Crystal	Space group	Case	Method	Surface formation energy [J/m^2]
Ga2Ge2S5	P-3m1	(0001) surface plane	ML-r2SCAN+D4	0.10
UB4	R-3m	(10-11) surface plane	ML-DFT (LDA)	2.97
Sr4NiO5	Pmmn	(021) surface plane	ML-r2SCAN+U	0.71
BeAuGe	P4/nmm	(103) surface plane	ML-DFT-r2SCAN	0.62
Y2ScN3	Immm	(012) surface plane	ML-DFT-r2SCAN	1.32
YCu5	P6/mmm	(10-11) surface plane	ML-DFT-r2SCAN	1.63
MoIrAl3	I4mm	(105) surface plane	ML-DFT-r2SCAN	2.00
PrNdAl2O6	R32	(10-10) surface plane	ML-DFT-r2SCAN	1.78
NdSI	P4/nmm	(101) surface plane	ML-r2SCAN+rVV10	0.43
Y2Co	I2_13	(110) surface plane	ML-DFT-r2SCAN	1.04
BePtBr6	Ibam	(210) surface plane	ML-DFT-r2SCAN	0.05
V3OsBe8	P3m1	(01-13) surface plane	ML-DFT-r2SCAN	3.23
Zr2Si	I4/mcm	(001) surface plane	ML-r2SCAN+rVV10	2.38
Zr6Ta3Si8Ni9	P-4m2	(112) surface plane	ML-DFT-r2SCAN	2.32
AgBiO2	P2_1/c	(111) surface plane	ML-r2SCAN+rVV10	0.61
GaRhCo	Imma	(100) surface plane	ML-DFT-PBEsol	1.91